ML estimates for possibly hypothetical materials

Within ML-DFT (r2SCAN), a neutral germanium monovacancy in BaSr$_4$CuGe$_8$Au$_{13}$ (space group P-1) (Ge-rich growth conditions) is found to have an E$_{form}$ of 0.6 eV.